Estimates, from a fitted model

For each compound: ML-estimated elastic constant C44 [GPa]; ML-estimated bulk modulus [GPa]
Nb-Cr compound Nb₀.₉Cr₀.₁ (Im3̄m, no. 229): 23.7 176
lithium cesium chloride Li₀.₉Cs₀.₁Cl: 16.4 28.4
Mg-Fe compound Mg₂Fe: 27.7 61
V-Cr compound V₀.₉₂Cr₀.₀₈ (Im3̄m, no. 229): 34.7 167
P₇Rh₃: 104 183
Y0.4Ca0.6Ni2B2C: 61 171
calcium ruthenium oxide Ca₃Ru₄O₁₁: 63 161
H₁.₉F₀.₁: 0.61 1.65
C₀.₈₇Ti₀.₁₃: 67 192
C₀.₉₈Se₀.₀₂: 132 208
hafnium sulfate: 53 88
potassium cadmium telluride K₁₈Cd₄Te₁₃: 5.6 16.5
tin ditelluride: 17.1 29.0
calcium aluminum titanium oxide Ca₃Al₂Ti₃O₁₂: 103 165
sodium arsenide Na₄As₅: 11.4 23.9
Lu-Mg compound LuMg₂: 24.2 48.3